crystal, symmetry, functional, bulk elastic modulus [GPa]
Fe3Ti4MgC2, R3, ML-r2SCAN, 137
Ag3Pd4, C2/m, ML-r2SCAN, 146
Pt12Mg3Sc, P4/mmm, ML-r2SCAN, 209
Fe6Cr10Ba9O39, I4/mmm, ML-r2SCAN+U, 165
Cu2AsO4Cl, Ama2, ML-r2SCAN, 80
IrNiSn2O6, C2/m, ML-r2SCAN+U, 174
Zr4InBiPd4, P4/mbm, ML-r2SCAN, 130
Tl2SrTiS4, P-42m, ML-r2SCAN+rVV10, 31